A fitted model's guesses for real and hypothetical materials.

Formula  Space group  Functional  Result
BiBO₂S  P4mm, #99  ML-r²SCAN  electronic contribution to the dielectric constant 5.79
Sb₂As₄H₃  C2/m, #12  ML-r²SCAN  r2SCAN high-frequency relative permittivity 10.0
ordered Na₀.₅Li₀.₅AgCl₂  Pmn2₁, #31  ML-HSE  electronic contribution to the dielectric constant 2.89
ordered AgIn₀.₅Al₀.₅Se₂  P3̄, #147  ML-r²SCAN  electronic contribution to the dielectric constant 6.89
Ag₄B₇BrO₁₄  F4̄3c, #219  ML-r²SCAN  electronic contribution to the dielectric constant 4.55
K₂BeSnS₄  I4̄, #82  ML-HSE  electronic contribution to the dielectric constant 4.19
Ca₃FeO₄F  I4/mcm, #140  ML-r²SCAN+U and HSE06  electronic contribution to the dielectric constant 3.49
SrZr₄Nb₂O₁₄  C2/m, #12  ML-r²SCAN  electronic contribution to the dielectric constant 4.47
Mg₂ZnFe₃Si₃O₁₂  P1̄, #2  ML-r²SCAN+U and HSE06  electronic contribution to the dielectric constant 3.12
CuNb3O8  C2/c  ML-r²SCANh  electronic contribution to the dielectric constant 6.98
SrAg₂SnSe₂O₂  C2, #5  ML-HSE  electronic contribution to the dielectric constant 5.67
Ra₂FeWO₆  I4/mmm, #139  ML-HSE  electronic contribution to the dielectric constant 4.66
Ca₂Mg₄Al₆O₁₅  P3̄m1, #164  ML-HSE  electronic contribution to the dielectric constant 2.74
Fr3Ba2CaPu3F24  P1  ML-HSE  electronic contribution to the dielectric constant 2.36
BaBi2N2O9  P21/m  ML-r²SCANh  electronic contribution to the dielectric constant 3.64
cadmium metaniobate (CdNb₂O₆)  P3̄1m, #162  ML-r²SCAN  electronic contribution to the dielectric constant 4.96
LuAcO₃  P1̄, #2  ML-r²SCAN  r2SCAN high-frequency relative permittivity 4.15
KS₉  P2₁, #4  ML-r²SCAN  electronic contribution to the dielectric constant 4.29
CuMg₁₄BS₁₆  Cm, #8  ML-HSE  electronic contribution to the dielectric constant 4.09
boron phosphide (BP)  P6₃mc, #186  ML-HSEsol  electronic contribution to the dielectric constant 8.3
Mg₂LaTaO₆  Pc, #7  ML-r²SCAN  electronic contribution to the dielectric constant 4.14
Sr₃Ga₂As₄  C2/c, #15  ML-r²SCAN and r²SCAN+rVV10  electronic contribution to the dielectric constant 9.3
Sr₂CrNbO₆  C2/c, #15  ML-r²SCAN+U and HSE06  electronic contribution to the dielectric constant 4.59
MgBeMo₂N₄  P3m1, #156  ML-r²SCAN  electronic contribution to the dielectric constant 11.6